Estimated by a model fitted to DFT

{"formula": "monoclinic hafnia", "sg": "#14", "case": "magnesium substitutional on hafnium adjacent to an oxygen self-interstitial", "xc": "ML-predicted HSE06 hybrid DFT", "binding energy of the complex (isolated defects minus complex) for Mg(Hf)× + O(i)× -> (Mg(Hf)-O(i))× [eV]": 1.41}
{"formula": "molybdenite (molybdenum disulphide)", "sg": "#194", "case": "arsenic substitutional on sulfur adjacent to the sulfur vacancy", "xc": "ML-predicted HSE06 hybrid DFT", "binding energy of the complex (isolated defects minus complex) for As(S)× + V(S)× -> (As(S)-V(S))× [eV]": 0.4}
{"formula": "diamond cubic silicon", "case": "substitutional sulfur impurity adjacent to a fluorine interstitial defect", "xc": "ML-predicted HSE06 hybrid DFT", "binding energy of the complex (isolated defects minus complex) for S(Si)× + F(i)• -> (S(Si)-F(i))• [eV]": 1.86}
{"formula": "alpha-quartz silicon dioxide", "case": "fluorine substitutional on oxygen adjacent to an yttrium substitutional on silicon", "xc": "ML-HSE06 hybrid DFT", "binding energy of the complex (isolated defects minus complex) for Fermi energy at the conduction band edge [eV]": 0.12}
{"formula": "wurtzite zinc(II) oxide", "sg": "#186", "case": "germanium substitutional on zinc adjacent to a titanium substitutional on zinc", "xc": "ML-HSE06 hybrid DFT", "binding energy of the complex (isolated defects minus complex) for neutral defects [eV]": 0.22}
{"formula": "hexagonal gallium(III) nitride", "case": "nickel substitutional on gallium adjacent to a phosphorus substitutional on nitrogen", "xc": "ML-HSE06 hybrid DFT", "binding energy of the complex (isolated defects minus complex) for Ni(Ga)• + P(N)× -> (Ni(Ga)-P(N))• [eV]": 1.27}
{"formula": "zircon-type ZrSiO4", "case": "calcium substitutional on zirconium adjacent to an oxygen self-interstitial", "xc": "ML-predicted HSE06 hybrid DFT", "binding energy of the complex (isolated defects minus complex) for neutral defects [eV]": 1.82}
{"formula": "theta-aluminum oxide", "case": "magnesium substitutional on aluminum adjacent to a niobium substitutional on aluminum", "xc": "surrogate HSE06 hybrid DFT", "binding energy of the complex (isolated defects minus complex) for Fermi energy at mid-gap [eV]": 1.04}
{"formula": "CuAu-I ordered InGaAs2", "case": "boron substitutional on indium adjacent to the gallium vacancy, ordered alloy phase", "xc": "ML-HSE06 hybrid DFT", "binding energy of the complex (isolated defects minus complex) for B(In)× + V(Ga)′ -> (B(In)-V(Ga))′ [eV]": 0.08}
{"formula": "4H-silicon carbide", "case": "rhenium substitutional on carbon adjacent to a sulfur substitutional on carbon", "xc": "ML-estimated HSE06 hybrid DFT", "binding energy of the complex (isolated defects minus complex) for Re(C)••• + S(C)•• -> (Re(C)-S(C))••••• [eV]": -2.15}
{"formula": "baddeleyite (zirconium dioxide)", "case": "lithium substitutional on zirconium adjacent to a nitrogen substitutional on oxygen", "xc": "estimated HSE06 hybrid DFT", "binding energy of the complex (isolated defects minus complex) for Li(Zr)× + N(O)••••• -> (Li(Zr)-N(O))••••• [eV]": 3.52}
{"formula": "hexagonal La2O3", "sg": "P-3m1", "case": "C on O's site next to a vacancy of O", "xc": "surrogate HSE06 hybrid DFT", "binding energy of the complex (isolated defects minus complex) for C(O)•••• + V(O)•• -> (C(O)-V(O))•••••• [eV]": -0.48}